Neural-network predictions (not calculations).

With ML-r2SCAN, we obtain for La6Mg22Al [Fm-3m] an estimated E_gap of 0.00 eV.
Calculations on Sc3In on AlGaAs2(110) with ML-r²SCAN with HSE06 band edges (remark: this method failed a lab check) yield a φBn of 0.62 eV.
With ML-r2SCAN, we obtain for Ga2P3N7 (201) [P21212, No. 18] a surface energy per unit area of 1.67 J m-2.
With ML-r²SCAN with HSE06's shift, we obtain for a-S-P-Ge (15 at.% P and 11 at.% Ge, balance S) (remark: a learned potential made the glass; this method failed a lab check) an estimated Tauc bandgap Eg of 2.52 eV.
Calculations on Ba2YHgSbO7 [P-3m1] with ML-r²SCAN+rVV10 yield a bulk modulus of 133 GPa.
Calculations on Sn migration by the interstitial mechanism in Ca9Sn5 [R-3] (path: the easiest) with ML-r²SCAN on a learned potential's paths yield an activation energy for migration of 0.71 eV.
With ML-r2SCAN, we obtain for V_Ge^× in niobium-germanium [I-4, No. 82] (Ge-rich conditions) an E_f of 3.82 eV.
Calculations on Te_Rb in RbCeTe2 [R-3m, No. 166] with ML-DD-RSH-CAM (remark: further charges may be stable) yield an acceptor level (0/-) above Ev of 1.70 eV.